Learned estimates of DFT results for materials that may not exist

1. Ag with Sb in solid solution (450 K): ML-r2SCAN free energy change per solute atom on segregation from the bulk to grain boundaries -0.19 eV
2. F in Cu at 400 K: ML-r2SCAN free energy change per solute atom on segregation from the bulk to grain boundaries -1.01 eV
3. Se in Al at 650 K: ML-r2SCAN free energy change per solute atom on segregation from the bulk to grain boundaries -0.89 eV
4. Cu with S in solid solution (750 K): ML-r2SCAN free energy change per solute atom on segregation from the bulk to grain boundaries -0.95 eV
5. Mo in Al at 800 K: ML-r2SCAN free energy change per solute atom on segregation from the bulk to grain boundaries -0.33 eV
6. Sc in Cu at 750 K: ML-r2SCAN free energy change per solute atom on segregation from the bulk to grain boundaries -0.79 eV
7. Ag with Fe in solid solution (500 K): ML-r2SCAN free energy change per solute atom on segregation from the bulk to grain boundaries -0.10 eV
8. Pd with W in solid solution (800 K): ML-r2SCAN free energy change per solute atom on segregation from the bulk to grain boundaries -0.15 eV
9. Zn in Pd at 750 K: ML-r2SCAN free energy change per solute atom on segregation from the bulk to grain boundaries -0.11 eV
10. Co with Pd in solid solution (600 K): ML-r2SCAN free energy change per solute atom on segregation from the bulk to grain boundaries -0.31 eV
11. B in Mo at 550 K: ML-r2SCAN free energy change per solute atom on segregation from the bulk to grain boundaries -2.96 eV
12. Pd with La in solid solution (900 K): ML-r2SCAN free energy change per solute atom on segregation from the bulk to grain boundaries -0.88 eV
13. Pd with Si in solid solution (700 K): ML-r2SCAN free energy change per solute atom on segregation from the bulk to grain boundaries -0.93 eV
14. Cu with Rh in solid solution (550 K): ML-r2SCAN free energy change per solute atom on segregation from the bulk to grain boundaries -0.13 eV
15. Rh in Cu at 650 K: ML-r2SCAN free energy change per solute atom on segregation from the bulk to grain boundaries -0.13 eV